Estimated by a model fitted to DFT

At the ML-estimated r²SCAN+rVV10 level, diiron boride (101) deposited on trimolybdenum silicide (110) shows a work of separation (WoS) of 4.88 J m-2. According to ML-estimated r²SCAN+rVV10, Ir3Si4(100) deposited on Nb5Te4(110) has a work of separation (WoS) of 1.36 J m-2. At the ML-estimated r²SCAN+rVV10 level, I41/amd YSi2(001) on Pm-3m LaCd(110) shows a work of separation (WoS) of 2.17 J m-2. At the ML-estimated r²SCAN+rVV10 level, vanadium(110) deposited on Lu2WO6(001) (remark: this method failed a lab check: work of separation) shows a work of separation (WoS) of 3.4 J m-2. At the ML-estimated r²SCAN+rVV10 level, LaRh2(111) deposited on CsS(010) (remark: this method failed a lab check: work of separation) shows a work of separation (WoS) of 1.01 J m-2. At the ML-estimated r²SCAN+rVV10 level, P63/mmc Co(0001) on P63mc CdS(0001)B (remark: this method failed a lab check: work of separation) shows a work of separation (WoS) of 2.15 J m-2. According to ML-estimated r²SCAN+rVV10, P63/mmc LiO(0001) on I-42d MgGeAs2(100) has a work of separation (WoS) of 1.1 J m-2. According to ML-estimated r²SCAN+rVV10, CoSn(0001) deposited on NdCd(111) has a work of separation (WoS) of 3.35 J m-2. At the ML-estimated r²SCAN+rVV10 level, Cmcm ZrSi2(010) on P6422 TaSi2(10-10) shows a work of separation (WoS) of 3.37 J m-2. According to ML-estimated r²SCAN+rVV10, LaNi2(100) deposited on hexagonal carbon(0001) has a work of separation (WoS) of 0.97 J m-2. At the ML-estimated r²SCAN+rVV10 level, tantalum borate (100) deposited on YNiSb(110) shows a work of separation (WoS) of 1.32 J m-2. According to ML-estimated r²SCAN+rVV10, niobium-tin(111) deposited on titanium trialuminide (101) has a work of separation (WoS) of 3.54 J m-2.